However they are worded, all statements below give machine-learned estimates of the named method's results, not calculations or measurements. Some random noise has been added.

Applied to the interface between Pd(001) and tugarinovite-type MoO2(-101) containing Cl at a dose of 6.8e14 cm^-2 (remark: not checked against measurements), estimated r2SCAN gives the film-substrate work of separation (including relaxation, with the impurity remaining on the surface where it is more stable) as 0.1 J/m2.
The estimated r2SCAN number for the segregation energy (energy change on moving the dopant from inside the semiconductor to its most stable interface site) of an interface between amorphous Y0.8Al0.2O1.5 and Si(001) containing Te at a site normally held by Si (remark: an idealized interface; a learned potential made the glass) is -0.6 eV.
The total cluster binding energy obtained with estimated HSE06 for a monovacancy with two Zn and one Ga substituted in its first shell in germanium (remark: all defects neutral) is about 2.6 eV.
If estimated HSE06 is used for the 1NN complex of a single Nb interstitial with a single As atom replacing N in orthorhombic Si2N2O, the resulting defect binding energy (pair and separate parts all uncharged, positive means bound) is 0.7 eV.
If you need the binding energy for a defect pair in Si with the Nb interstitial next to H substituting for Si (remark: all defects neutral), estimated HSE06 gives 2.8 eV.
Within estimated HSE06, the interstitial detachment energy (cost of moving the added interstitial far from the cluster, all species neutral) for a complex of one vacancy and two Ga on adjoining lattice sites in Si after capturing interstitial Pd comes to 3.1 eV.
Estimated HSE06 predicts the binding energy for the first-neighbour pair formed by Nb at an interstitial site and Li at an interstitial site in MgO (remark: all defects neutral) to be about 1.28 eV.
The predicted defect-defect binding energy for a pair of adjacent defects in SiGe, ordered as zinc blende (the real alloy is random) comprising the Bi-on-Si substitution and interstitial Ru (remark: all defects neutral), using estimated HSE06, is 0.12 eV.
The estimated r2SCAN+rVV10 functional places the relaxed work of separation (cost per unit area of detaching the film, with the impurity on the more favourable face) for the Cu(001)-on-fluorite-type CaF2(111) interface carrying a sheet density of 1.0e15 O atoms per cm² (remark: this method failed a lab check: a work of adhesion's change between two substrates) at 0.5 J/m2.
Entry for Sn on a host lattice site at the plane of contact between Ir2Si (Co2Si type) and SiGe(110) (remark: an idealized interface): estimated r2SCAN segregation energy (best interface site versus semiconductor bulk, negative values favour pile-up) = about -0.3 eV.
Turning to a single B interstitial at the interface between Eu and Ge(001) (remark: an idealized interface), the estimated r2SCAN bulk-to-interface transfer energy (dopant energy at the best interface site minus that in the semiconductor) amounts to about -3.81 eV.
